Estimates, from a fitted model

# ML-estimated band-gap energy [electron volts]; ML-estimated Debye temperature [kelvin]; ML-estimated bulk modulus [GPa]
Na2Be3(GeSe4)2 | 2.6 228 29.5
In0.2Ga0.8Cu0.78Se2 | 1.5 244 57
ZnI1.85Cl0.15 | 4.3 128 14.0
hexagonal NaSnSb (P6_3mc, #186) | 0.37 194 26.2
YCd19B3Se12S13 | 2.0 197 49.4
I-4 Cu2ZnSn0.12Ge0.88S4 | 2.0 341 82
K2TiAgSe4 | 1.6 164 19.8
Ca12La2Nb3Co4O28 | 2.3 488 132
Cs2NaY0.85Er0.15I6 | 3.9 117 12.7
Ag2CdGe2S6 | 2.4 221 40.7
orthorhombic Na0.75NbAg0.25Se2O7 (Cmcm, #63) | 3.1 336 39.2
KC0.85Gd0.15VO | 1.2 376 73
Na5Tm6GaSe13 | 2.5 222 42.3
SnH5CI2.2Cl0.8N2 | 1.9 151 10.1
CsRb2GaAs2 | 1.1 146 17.9
ordered Mg0.2Cd0.8O | 2.7 387 148